## CuBi3(PO4)4 in Fmmm
ML-r2SCAN+U results
log moment slope with log volume: 0.20

## ScMnGa in Imma
ML-DFT (r2SCAN) results
log moment slope with log volume: 0.76

## HfGa7Ni27Pt4 in P-31m
ML-DFT (r2SCAN) results
log moment slope with log volume: 1.45

## VRhPd in F-43m
ML-DFT (r2SCAN) results
log moment slope with log volume: 5.91

## Fe5As7 in Pmn2_1
ML-DFT (r2SCAN) results
log moment slope with log volume: 2.98

## Al3Fe3Ni2 in P2_1/c
ML-DFT (r2SCAN) results
log moment slope with log volume: 1.00

## V2ZnGaTe6 in R3m
ML-r2SCAN+rVV10 results
log moment slope with log volume: 0.47

## Mg2Pt3Ir in I4/mmm
ML-DFT (r2SCAN) results
log moment slope with log volume: 3.47

## La16ZnCd7Ru8O48 in Pm
ML-DFT (r2SCAN) results
log moment slope with log volume: 0.20

## CrSnRuO6 in P4_2nm
ML-r2SCAN+U results
log moment slope with log volume: 0.45

## CeMg2Si2 in P4/mmm
ML-DFT (r2SCAN) results
log moment slope with log volume: 0.87

## ZnVSi2O6 in C2/c
ML-r2SCAN+U results
log moment slope with log volume: 0.12

## BaTl2MnV2O8 in P-3
ML-r2SCAN+U results
log moment slope with log volume: 0.06

## CoHfSnO6 in P4_2nm
ML-r2SCAN+U results
log moment slope with log volume: 1.40

## Ag3Fe2Mn in P3m1
ML-DFT (r2SCAN) results
log moment slope with log volume: 0.39

## HgFePd6 in P4/mmm
ML-DFT (r2SCAN) results
log moment slope with log volume: 0.25

## MnNb4CoPt4O16 in P2_1/m
ML-r2SCAN+U results
log moment slope with log volume: 0.09

## Ge4Fe3BiO12 in R-3m
ML-r2SCAN+U results
log moment slope with log volume: 0.10

## Y7Mn2Zn7GaCu28 in P-6m2
ML-DFT (r2SCAN) results
log moment slope with log volume: 0.43

## HfCo2Rh in Pmma
ML-DFT (r2SCAN) results
log moment slope with log volume: 1.06

## GdScNi4P4Pt4 in Immm
ML-DFT (r2SCAN) results
log moment slope with log volume: 0.14

## Sr5Cr3O12F in P2_1
ML-r2SCAN+U results
log moment slope with log volume: 0.11

## Gd6Cu2Ge7B7 in P4/mmm
ML-DFT (r2SCAN) results
log moment slope with log volume: 0.03

## Sc2MoSeO8 in Cc
ML-r2SCAN+U results
log moment slope with log volume: 0.19